Approximate values: calculated results with some random noise added.

In approximate hybrid DFT (HSE06), the pair binding energy for neutral pair from neutral constituents (positive if bound) associated with a defect pair of In at the Hf position and Sn at the Hf position (InHf–SnHf) in monoclinic HfO2 is 0.40 eV.
The value we adopt for the approximate r²SCAN+rVV10 with HSE06 band edges conduction band offset (LaAlO3 relative to Bi2GeTe4) of R-3c LaAlO3(01-12) on R-3m Bi2GeTe4(0001) is 3.91 eV.
If you need the energy difference ΔE (Ga site in the bulk-like region of Al0.5Ga0.5As minus main interfacial site) for Sn substituting for Al or Ga at the Al0.5Ga0.5As/GaAs(001) interface (1.56 x 10^14 cm^-2), approximate hybrid DFT (HSE06) gives -0.05 eV.
With exchange and correlation described by approximate hybrid DFT (HSE06), the pair binding energy for neutral pair from neutral constituents (positive if bound) for a defect pair of Ga at the Sn position and Ta at the Sn position (GaSn–TaSn) in cassiterite (SnO2) is about 2.58 eV.
When crystalline Cr on amorphous Al2O3 with 7 O/nm² between them (remark: a learned potential made the glass) is treated with approximate DFT (r2SCAN), the unrelaxed work of separation is 1.31 J/m2.
According to approximate DFT (r2SCAN), the ΔG_seg (bulk → GB) for tungsten in titanium at 650 K equals about -0.31 eV.
Note on a defect pair of N at the O position and an O monovacancy (NO–VO) in rutile GeO2 (P42/mnm): pair binding energy for neutral pair from neutral constituents (positive if bound) with approximate hybrid DFT (HSE06) is 1.53 eV.
Here the ε(0/2+) − Ev for a defect pair of Ge at the Ga position and Hf at the Ga position (GeGa–HfGa) in beta-Ga2O3 (remark: at or just beyond a band edge in HSE06) is given by approximate hybrid DFT (HSE06) as about 3.79 eV.
Estimated ε(0/+) − Ev for a defect pair of Al at the Si position and O at an interstitial site (Al_Si–O_i) in 4H-SiC (P63mc) (approximate DFT (r2SCAN)): about 0.3 eV.
For interstitial vanadium diffusion in ZnO (q=+2, unpaired electrons: 3) (remark: In r2SCAN a form with the displaced host atom further from the guest, or the host further rearranged, lies up to 0.2 eV below the lowest compact form; At the lowest form or the saddle a carrier is only weakly bound, and spreads over much of the supercell), we find the approximate hybrid DFT (HSE06) barrier to migration along the (0 0 1) plane to be about 1.2 eV.
